Surrogate-model predictions

At the ML-predicted r2SCAN+rVV10 level, Fm-3m K2SnCl6(100) on P42/mnm RuIn3(001) shows a work of separation of 0.43 J/m².
According to ML-predicted r2SCAN+rVV10, P63/mmc V2GaC(10-10) on Fm-3m GdSb(100) has a work of separation of 1.66 J/m².
At the ML-predicted r2SCAN+rVV10 level, the cubic NiMnSb(111)/cubic HoTl(110) interface shows a work of separation of 2.46 J/m².
According to ML-predicted r2SCAN+rVV10, the hexagonal TaB$_2$(0001)/face-centered cubic Ac(111) interface has a work of separation of 3.31 J/m².
At the ML-predicted r2SCAN+rVV10 level, Ba(110) on Y2Si2O7(111) (thortveitite structure) (remark: this method failed a lab check: a work of adhesion's change between two substrates) shows a work of separation of 0.94 J/m².
According to ML-predicted r2SCAN+rVV10, the tetragonal CoPt(100)/C49 ZrSi$_2$(010) interface has a work of separation of 4.86 J/m².
According to ML-predicted r2SCAN+rVV10, P42/mnm IrO2(110) on P63/mmc GaS(0001) (remark: this method failed a lab check: work of separation) has a work of separation of 0.41 J/m².
At the ML-predicted r2SCAN+rVV10 level, Fd-3m Si(100) on I4/mmm Sr3Ti2O7(001) shows a work of separation of 2.16 J/m².
According to ML-predicted r2SCAN+rVV10, the hexagonal YB$_2$(10$\bar{1}$1)/hexagonal TiSe(10$\bar{1}$0) interface has a work of separation of 1.69 J/m².
According to ML-predicted r2SCAN+rVV10, the hexagonal LaZn$_5$(10$\bar{1}$0)/hexagonal Hf(0001) interface has a work of separation of 3.11 J/m².
At the ML-predicted r2SCAN+rVV10 level, the cubic BN(110)/tetragonal KAgO(110) interface shows a work of separation of 0.53 J/m².
At the ML-predicted r2SCAN+rVV10 level, the cubic K$_2$Se(110)/α-Li$_3$N(10$\bar{1}$0) interface shows a work of separation of 0.36 J/m².
According to ML-predicted r2SCAN+rVV10, the cubic KMgF$_3$(100)/cation-ordered rock-salt Li$_3$NbO$_4$(100) interface has a work of separation of 0.57 J/m².
According to ML-predicted r2SCAN+rVV10, Cmc21 BaZnF4(010) on R-3m RbNdS2(10-14) has a work of separation of 0.66 J/m².
At the ML-predicted r2SCAN+rVV10 level, F-43m ZnTe(110) on F-43m CuI(100) shows a work of separation of 0.23 J/m².
According to ML-predicted r2SCAN+rVV10, the rhombohedral Al$_6$Ge$_5$(10$\bar{1}$1)/rhombohedral MnTiO$_3$(01$\bar{1}$2) interface has a work of separation of 1.65 J/m².
At the ML-predicted r2SCAN+rVV10 level, the cubic YB$_{12}$(100)/trigonal CaSb$_2$O$_6$(10$\bar{1}$2) interface (remark: this method failed a lab check: work of separation) shows a work of separation of 2.2 J/m².
At the ML-predicted r2SCAN+rVV10 level, the hexagonal Mo$_2$GaC(0001)/tetragonal Zr$_5$Te$_4$(110) interface shows a work of separation of 2.56 J/m².
According to ML-predicted r2SCAN+rVV10, the monoclinic B$_4$C(010)/cubic Si(110) interface has a work of separation of 3.46 J/m².
At the ML-predicted r2SCAN+rVV10 level, the Cu$_3$Au(111)–Ta-terminated Ta$_2$AlC(0001) interface (remark: this method has passed no lab check, and failed one on pairs that react) shows a work of separation of 4.14 J/m².
At the ML-predicted r2SCAN+rVV10 level, P63mc CdS(11-20) on P63mc CdSe(11-20) shows a work of separation of 0.93 J/m².
At the ML-predicted r2SCAN+rVV10 level, the tetragonal Pb$_2$ZrTiO$_6$(110) [perovskite (100)]/rhombohedral Al$_2$O$_3$(0001) interface shows a work of separation of 2.04 J/m².
According to ML-predicted r2SCAN+rVV10, the orthorhombic Sr$_2$Si(100)/cubic Sc$_2$O$_3$(100) interface has a work of separation of 1.8 J/m².
At the ML-predicted r2SCAN+rVV10 level, the cubic Laves phase NdPt$_2$(111)/thortveitite-type Lu$_2$Si$_2$O$_7$(110) interface (remark: this method failed a lab check: work of separation) shows a work of separation of 1.57 J/m².